Machine-learned estimates follow: all values approximate what the named method would give, and none is a calculation or measurement. Some random noise has been added.

System: the complex formed by the vanadium interstitial and the palladium interstitial in diamond-cubic Ge; functional: ML-predicted HSE06; association energy (positive = bound) for neutral defects: 0.8 eV.
When the Sr_Si–Hfᵢ pair in zinc-blende Si₀.₅Ge₀.₅ (ordered alloy) is treated with ML-predicted HSE06, the binding energy (positive if they attract) (between neutral defects) is 2.6 eV.
In the case of one chlorine atom in an interstitial position trapped by a cluster of four C substituted next to a vacancy in diamond cubic silicon (remark: all defects neutral), the incremental interstitial binding energy from ML-predicted HSE06 is 3.8 eV.
Density functional theory with ML-predicted HSE06 puts the pairing energy (> 0 is attractive) for neutral pair from neutral constituents for the Re-Na pair (Re_Si–Na_Si) in zinc-blende Si0.5Ge0.5 (No. 216, ordered alloy phase) at about 1.2 eV.
Estimated cluster binding energy (isolated neutral vacancy and dopants minus the neutral cluster) for a vacancy whose nearest neighbours include one Ga and two Te in diamond-cubic germanium (ML-predicted HSE06): 5.0 eV.
Within the ML-predicted HSE06 approximation, the binding energy E_b (neutral pair from neutral constituents, positive = bound) for the Cu-S pair (Cu_i–S_Si) in Si takes the value about 0.7 eV.
Based on ML-predicted HSE06, the pairing energy (isolated defects minus complex) for neutral defects for interstitial zinc next to a phosphorus substitutional in diamond-cubic germanium (#227) is estimated at 0.3 eV.
